Within ML-r2SCAN shifted to the HSE06 gap, K2NaH2RuO6 (P-1) is found to have a refractive index at 589 nm of 2.23.

RbAs2F11 (P2_1/c) was studied in ML-r2SCAN shifted to the HSE06 gap, where its refractive index at 589 nm equals 1.40.

Within ML-r2SCAN+rVV10 shifted to the HSE06 gap, Re2MgCu2Cl12 (P2) is found to have a refractive index at 589 nm of 2.27.

Ag2V2EuKO8 (P-1) was studied in ML-r2SCAN shifted to the HSE06 gap, where its refractive index at 589 nm equals 2.13.

Tm2Cs4GeBr2O6 (P-1) was studied in ML-r2SCAN+rVV10 shifted to the HSE06 gap, where its refractive index at 589 nm equals 1.79.

Within ML-r2SCAN shifted to the HSE06 gap, HgBa2F6 (Cmce) is found to have a refractive index at 589 nm of 1.59.

ScSI (Pmmn) was studied in ML-r2SCAN+rVV10 shifted to the HSE06 gap, where its refractive index at 589 nm equals 2.56.

Within ML-r2SCAN shifted to the HSE06 gap, Sc2Ba3O5Te (P4/mmm) is found to have a refractive index at 589 nm of 2.28.

FeH10C8O12 (P-1) was studied in ML-r2SCAN+U shifted to the HSE06 gap, where its refractive index at 589 nm equals 1.86.

Within ML-r2SCAN shifted to the HSE06 gap, K3BiP2O8 (P-3m1) is found to have a refractive index at 589 nm of 1.72.

NpLi5S5 (C2/m) was studied in ML-r2SCAN shifted to the HSE06 gap, where its refractive index at 589 nm equals 2.70.

Within ML-r2SCAN shifted to the HSE06 gap, Li2UCrO7 (Ama2) is found to have a refractive index at 589 nm of 2.03.

plumbous oxide (PbO) (P6_3mc) was studied in ML-r2SCAN shifted to the HSE06 gap with spin–orbit coupling, where its refractive index at 589 nm equals 2.69.

barium difluoride (BaF2) (P4/nmm) was studied in ML-r2SCAN shifted to the HSE06 gap, where its refractive index at 589 nm equals 1.53.

Within ML-r2SCAN+rVV10 shifted to the HSE06 gap, TaZnNaS4 (P2_1/m) is found to have a refractive index at 589 nm of 2.48.

BiIn2K2Cs2Br9 (R3) was studied in ML-r2SCAN shifted to the HSE06 gap with spin–orbit coupling, where its refractive index at 589 nm equals 2.23.

Within ML-r2SCAN+rVV10 shifted to the HSE06 gap, S3H4N4 (P2_1/c) is found to have a refractive index at 589 nm of 1.99.

Within ML-r2SCAN+rVV10 shifted to the HSE06 gap, Bi4Pa2SrSe6S10 (C2/m) is found to have a refractive index at 589 nm of 3.49.

Within ML-r2SCAN+rVV10 shifted to the HSE06 gap, MgCd6Cl8 (Fm-3m) is found to have a refractive index at 589 nm of 2.09.

Within ML-r2SCAN+U shifted to the HSE06 gap, Ba4Bi4Mn2Sb4O23 (C2/m) is found to have a refractive index at 589 nm of 2.19.

V2NiO7 (P2_1) was studied in ML-r2SCAN+U shifted to the HSE06 gap, where its refractive index at 589 nm equals 2.86.

Within ML-r2SCAN shifted to the HSE06 gap, ScBaAsO (Pmc2_1) is found to have a refractive index at 589 nm of 2.83.

V8H16I21Br3 (Pmmn) was studied in ML-r2SCAN+U+rVV10 shifted to the HSE06 gap, where its refractive index at 589 nm equals 2.27.

PbCaLi2F8 (I-4) was studied in ML-r2SCAN shifted to the HSE06 gap, where its refractive index at 589 nm equals 1.56.